Values estimated by a neural network for possibly hypothetical materials

Within ML-r²SCAN+U, the (104) surface of Sb2NiMnO6 (P21/c, No. 14) (from the bulk band edges) is found to have an ionisation energy of 5.6 eV.